Approximate values: calculated results with some random noise added.

In the approximate r2SCAN meta-GGA description of Cu migration by the vacancy mechanism in Ag (Fm-3m, fcc, on Ag's site, paired with a vacancy of Ag), the solute-vacancy binding energy (positive if they attract) is about 0.05 eV.
Using approximate HSE06 hybrid DFT, we find that the segregation energy (from the interior of In0.25Ga0.75As) for substitutional Se on the As site at the In0.25Ga0.75As/GaAs(001) interface (1.56×10¹⁴ per cm²) is 0.02 eV.
Approximate r2SCAN meta-GGA predicts the segregation energy (from the interior of In0.5Al0.5P) for Cd in place of Al, Ga or In at the interface of In0.5Al0.5P on In0.5Ga0.5P(001) (0.78×10¹⁴ per cm²) to be -0.13 eV.
For the (V_S + V_S) complex in 2H-WS2 (P6_3/mmc), the binding energy (positive if they attract) (between neutral defects) expected from approximate HSE06 hybrid DFT is about 0.04 eV.
What does approximate PBE0 give for the transition level above valence band (+1/0) of a vacancy of Zr next to interstitial H in HfZrO4 (Pc, an ordered alloy) (remark: the host may rearrange around v_Zr–H_i(+1); the host may rearrange around v_Zr–H_i(0))? about 1.45 eV.
Q: What is the approximate r2SCAN with HSE06 band edges hole barrier for NbC on In2AsP(001) (remark: this method failed a lab check: a barrier's change between two contacts on one III–V crystal; this method failed a lab check: a barrier's change between two nitrides or other such compounds on Si or Ge)? A: 0.8 eV.
Result for the (B_Si + V_Ge) complex in zinc-blende SiGe (an ordered alloy) (remark: B_Si–v_Ge(-1) can rearrange into a lower defect; B_Si–v_Ge(-2) can rearrange into a lower defect), approximate r2SCAN meta-GGA level, transition level above valence band (-1/-2): 0.55 eV.
The approximate HSE06 + SOC data give the segregation energy from the bulk for S for Si in the film (site 13, with 6 Ti and 1 Si as neighbours) at a contact of amorphous Ti0.50Si0.50 on Si, sample 8 as -2.61 eV.
What does approximate HSE06 hybrid DFT give for the binding energy (positive if they attract) (between neutral defects) of the (Zn_Ga + Zr_Ga) complex in beta-Ga2O3 (C2/m)? 3.30 eV.
With exchange and correlation described by approximate HSE06 hybrid DFT, the segregation energy (from the interior of GaAs) for substitutional N on the As site at the Al0.25Ga0.75As/GaAs(001) interface (1.56×10¹⁴ per cm²) is -0.32 eV.
Result for ZrNi2Si2 on AlGaN2(000-1) (remark: this method failed its lab check), approximate r2SCAN with HSE06 band edges level, electron barrier: about 0.27 eV.
The approximate HSE06 + SOC value of the electron barrier from the first layer into the second for the GaAs/Al0.8125Ga0.1875As0.625P0.375 interface (substrate: GaAs(001)) is 0.16 eV.
If approximate HSE06 + SOC is used for the Ga0.5625In0.4375As/Al0.625In0.375As interface (substrate: InP(001)), the resulting electron barrier from the first layer into the second is about 0.7 eV.
The table lists the approximate r2SCAN meta-GGA migration barrier (along [0 0 1]) for gold hopping between interstitial positions in GeO2 (P4_2/mnm, rutile, +3 charge state) as about 0.96 eV.
Going by approximate r2SCAN meta-GGA, the binding energy (positive if they attract) (Ga_Al(0) + Hf_Al(+1) → Ga_Al–Hf_Al(+1)) for the (Ga_Al + Hf_Al) complex in theta-Al2O3 should be about 0.3 eV.
